Source of all values: a machine-learned model estimating the named method's output, not calculations or measurements. Some random noise has been added.

Using ML-r2SCAN, we find that the interface segregation energy for an interface between Ta and Ge(110) containing interstitial Mn (remark: an idealized interface) is -4.6 eV.
The ML-r2SCAN number for the interface segregation energy of substitutional P at the interface that Si(110) forms with TaB₂ (AlB2 type) (remark: an idealized interface) is -1.7 eV.
Modelling a single W interstitial at the buried interface of MgGa₂-covered Ge(001) (remark: an idealized interface) with ML-r2SCAN, one finds that the interface segregation energy (referenced to the dopant inside the semiconductor, negative if the best interface site attracts it) is -2.8 eV.
With the ML-r2SCAN functional, the segregation energy for a single Li interstitial in the interfacial region of NbIr (relaxed from COD 2310164)/SiGe(001) (remark: an idealized interface) works out to about -1.3 eV.
The dopant segregation energy for a single Al atom replacing Si at the plane of contact between Hf₂Cu and Si(001) (remark: an idealized interface), according to ML-r2SCAN, is -1.6 eV.
Modelling substitutional C on the Si site at the boundary between SiGe(001) and a film of Tl (remark: an idealized interface) with ML-r2SCAN, one finds that the interfacial segregation energy (energy at the preferred interface site, taking the semiconductor interior as zero) is -0.1 eV.
Checked the ML-r2SCAN interfacial segregation energy for an interstitial Al atom at the Si(001) face beneath a layer of YGa₂ (remark: an idealized interface) and got -2.2 eV.
With exchange and correlation described by ML-r2SCAN, the dopant segregation energy for the Be-on-Si substitution at the Si(110) face beneath a layer of Nb₂Se₃ (remark: an idealized interface) is about -2.1 eV.
The table lists the ML-r2SCAN segregation energy (best interface site versus semiconductor bulk, negative values favour pile-up) for interstitial Ni in the interfacial region of Zr₅Te₄/Si(110) (remark: an idealized interface) as about -2.5 eV.
For the energy of segregation (dopant at the optimal interface site minus dopant in the semiconductor) for the vanadium interstitial located at the Ge(111)/Cr (bcc) boundary (remark: an idealized interface), the ML-r2SCAN value is -2.69 eV.
Note on substitutional Sn on the Si site at the interface of a-Hf₀.₅Zr₀.₅O₁.₄₅N₀.₃₆ on Si(001) (remark: an idealized interface; a learned potential made the glass): interface segregation energy (lowest-energy interface site minus semiconductor bulk site) with ML-r2SCAN is -0.3 eV.
For the segregation energy (dopant energy at the best interface site minus that inside the semiconductor) for an interstitial O atom at the interface between La (fcc) and Si(111) (remark: an idealized interface), the ML-r2SCAN value is -1.92 eV.
The segregation energy (minimum dopant energy over interface sites minus its energy within the semiconductor) obtained with ML-r2SCAN for interstitial Pd at the interface that Si(001) forms with Ta₂C (remark: an idealized interface) is about -2.8 eV.
ML-r2SCAN puts the interface segregation energy for an extra Ta atom between lattice sites where Hf₅Si₃ meets Si(111) (remark: an idealized interface) at about -3.0 eV.
For the a-Al₂O₃/Si(001) interface with the O_i defect (remark: an idealized interface; a learned potential made the glass), the ML-r2SCAN solute segregation energy (energy with the dopant at its preferred interface site less that with it in the semiconductor) is -0.4 eV.
For a single Mn interstitial at the junction of NiSi₂ and SiGe(001) (remark: an idealized interface), ML-r2SCAN gives the segregation energy (energy change on moving the dopant from inside the semiconductor to its most stable interface site) as about -3.5 eV.
According to ML-r2SCAN, the segregation energy per atom (most stable interface position minus a position inside the semiconductor) for a single Se atom replacing Si where HfRh₃ meets Si(111) (remark: an idealized interface) equals about -1.7 eV.
ML-r2SCAN predicts the dopant segregation energy (best interface site relative to the semiconductor interior, negative if the interface is preferred) for Mg at a site normally held by Si where ZrGe (FeB type) meets Si(111) (remark: an idealized interface) to be -3.3 eV.
